Estimated by a model fitted to DFT

| formula | symmetry | case | method | remark | result |
|---|---|---|---|---|---|
| InGaZnO4 | P2/m | Lu_Ga-W_In complex, an ordered alloy | surrogate HSE06 | shallow levels aren't counted | (+2/+1) level measured from the valence band maximum 2.61 eV |
| SnO2 | - | Mn(i) in charge state 0, rutile | ML-predicted r2SCAN | - | long-range migration barrier 0.3 eV |
| wurtzite GaN | - | Fe interstitial in charge state +3 | estimated r2SCAN | - | migration barrier 1.48 eV |
| hexagonal La2O3 | - | nearest-neighbour configuration of C occupying one La site and N substituting for O | ML-estimated HSE06 | shallow levels aren't counted | energy of the +8/+6 transition above the valence band top 0.41 eV |
| HfO2 | P21/c | P hopping via vacancies, monoclinic, on Hf's site, paired with a vacancy of Hf, charge -3 | ML-estimated r2SCAN | - | diffusion barrier 4.63 eV |
| B1 MgO | - | Y occupying one Mg site adjacent to the K interstitial | ML-estimated HSE06 | - | binding energy (attraction positive) for Y_Mg(0) + K_i(+1) → Y_Mg–K_i(+1) 0.07 eV |
| diamond cubic Si | Fd-3m | Te_Si-Mn_i pair | ML-estimated HSE06 | - | binding energy of the pair in charge state +1 0.92 eV |
| zinc-blende ZnS | F-43m | beryllium on the zinc site paired with fluorine on the sulfur site | estimated HSE06 | - | binding energy of the neutral pair 0.36 eV |
| hafnon, HfSiO4 | - | Lu on Hf's site next to Re on Si's site | ML-HSE06 | - | energy gain upon Lu_Hf(-1) + Re_Si(+3) → Lu_Hf–Re_Si(+2) 1.01 eV |
| hexagonal BN | - | nearest-neighbour configuration of Ti at a site normally held by B and the Ca_B substitutional defect | ML-HSE06 | - | binding energy for Ca_B(-1) + Ti_B(-1) → Ca_B–Ti_B(-2) 0.07 eV |
| Ge | Fd-3m | migration of interstitial potassium, diamond-cubic, charge +1 | ML-r2SCAN | - | hopping barrier for long-range diffusion 1.34 eV |
| α-Al2O3 | - | Ca on the Al site next to In in place of one Al atom | ML-HSE06 | shallow levels aren't counted | E(-1/-3) − E_VBM 8 eV |
| CuAu-I ordered InGaAs2 | P-4m2 | first-neighbour pair formed by one Mg atom in place of a host Ga atom and S substituting for As, an ordered alloy | surrogate HSE06 | - | energy released by the reaction Mg_Ga(-1) + S_As(+1) → Mg_Ga–S_As(0) 0.73 eV |
| Cu2O | Pn-3m | S occupying one O site adjacent to Mg on the Cu sublattice | ML-predicted HSE06 | shallow levels aren't counted | distance of the +1/0 level below the conduction band 0.47 eV |
| ZrO2 | - | 0 state of He interstitial, tetragonal | surrogate r2SCAN | - | diffusion barrier 1.32 eV |
| zinc-blende InP | F-43m | single B atom replacing In adjacent to C at an interstitial site | ML-predicted HSE06 | shallow levels aren't counted | thermodynamic charge transition level (0/-1) from the valence band 1.33 eV |
| β-Ga2O3 | - | La_Ga-Mo_Ga pair | ML-estimated HSE06 | - | complex binding energy with E_F at mid-gap 0.11 eV |
| bixbyite Sc2O3 | - | interstitial Mn atom in the +3 charge state | estimated r2SCAN | - | kinetic barrier to long-range diffusion 1.26 eV |
| zinc-blende BAs | - | P on B's site next to interstitial B | estimated HSE06 | - | binding energy of the neutral pair 1.77 eV |
| β-Si3N4 | - | first-neighbour pair formed by Ge at a site normally held by Si and the K interstitial | ML-HSE06 | - | binding energy (positive if they attract) (Fermi level at the conduction band's bottom) 0.23 eV |
| Hf0.5Zr0.5O2 in hafnia's polar orthorhombic form, with Hf and Zr in alternate (001) planes | - | nearest-neighbor pair of Si on the O site and substitutional N on the O sublattice | ML-predicted HSE06 | - | stabilization energy of the pair in N_O(-1) + Si_O(0) → N_O–Si_O(-1) 1.07 eV |
| cubic Y2O3 | Ia-3 | extra, interstitial Be atom beside Zr on the Y site | estimated HSE06 | - | neutral binding energy 0.38 eV |
| 4H-SiC | P63mc | Cu on the C sublattice immediately neighbouring a single Mg atom replacing C | ML-HSE06 | shallow levels aren't counted | ε(-2/-3) referenced to the valence band edge 2.62 eV |
| rhombohedral LaAlO3 | - | Hf_Al-Sn_Al complex | ML-HSE06 | - | defect-pair binding energy for Hf_Al(+1) + Sn_Al(0) → Hf_Al–Sn_Al(+1) 0.1 eV |
| zinc-blende GaAs | F-43m | substitutional Sn on the Ga site paired with the Co interstitial at nearest-neighbour distance | ML-estimated HSE06 | - | binding energy (positive if they attract) (Sn_Ga(+1) + Co_i(+1) → Sn_Ga–Co_i(+2)) -0.41 eV |
| sphalerite ZnTe | - | Sn on Zn's site next to interstitial H | ML-estimated HSE06 | shallow levels aren't counted | (+1/-1) level measured from the valence band maximum 1.46 eV |
| alpha-quartz SiO2 | P3221 | magnesium substituting for silicon next to a Se_O substitution | ML-predicted HSE06 | - | reaction energy gain for Mg_Si(+1) + Se_O(+2) → Mg_Si–Se_O(+3) 6.54 eV |
| fluorite CaF2 | - | nearest-neighbour configuration of the Ga-on-F substitution and F at an interstitial site | ML-estimated HSE06 | - | binding energy of the +3 complex 3.56 eV |
| ZrSiO4 | I41/amd | one C atom in place of a host Zr atom next to interstitial Li | surrogate HSE06 | shallow levels aren't counted | transition level above valence band (+2/+1) 0.42 eV |
| wurtzite AlN | - | Mn_Al-Sn_Al complex | ML-estimated HSE06 | - | binding energy with pair and constituents neutral 3.01 eV |
| quartz-type GeO2 | - | first-neighbour pair formed by one Be atom in place of a host Ge atom and one N atom in place of a host O atom | ML-HSE06 | shallow levels aren't counted | transition level above valence band (+2/+1) 1.49 eV |
| TiSi2 | Fddd | interstitial O atoms, C54 | surrogate r2SCAN | - | migration energy 1.05 eV |